ML-r2SCAN predicts that K4Hf5O12 (P-3m1, trigonal) has an incompressibility of 141 GPa.
ML-r²SCAN+rVV10 gives ordered Hf0.5Zr0.5Ti2Te4 (C2/m, monoclinic) an incompressibility of 58 GPa.
ML-r2SCAN gives Y2Ir3Ge (R-3m, rhombohedral) an incompressibility of 183 GPa.
ML-r2SCAN predicts that GeTaN3 (Pnma, orthorhombic) has an incompressibility of 181 GPa.
ML-r²SCAN+rVV10 predicts that RbNaZrTe3 (C2/c) has an incompressibility of 20 GPa.
ML-r2SCAN predicts that TaNi3Se4 (P-43m, cubic) has an incompressibility of 41 GPa.
ML-r2SCAN predicts that Rb2CsGaF6 (Fm-3m, cubic) has an incompressibility of 35 GPa.
ML-r2SCAN predicts that NiCu2Au4 (I4/mmm, tetragonal) has an incompressibility of 156 GPa.